Estimates, from a fitted model

# ML-estimated forbidden gap [eV]; ML-estimated heat conductivity [W/(m K)]; ML-estimated Debye temperature Θ_D [K]; ML-estimated linear thermal expansion coefficient [10⁻⁶/K]; ML-estimated highest Γ-point phonon frequency [cm-1]
P-3c1 Ta2Zn4O9 = 4.3, 3.19, 396, 8.5, 804
CuFePbSe3 = 0.51, 1.25, 175, 13.2, 248
Gd3NbO7 = 4.0, 0.99, 422, 9.3, 840
HoSiO3Br = 6.3, 3.38, 367, 8.5, 999
YSClO4 = 6.6, 3.46, 342, 11.8, 1204
Ag2Cd0.08Hg0.92SiTe4 = 0.9, 0.475, 149, 8.0, 371
Sn3Gd2Se9 = 1.1, 0.82, 190, 11.7, 228
AlB3N4 = 6.1, 41.5, 1319, 3.6, 1150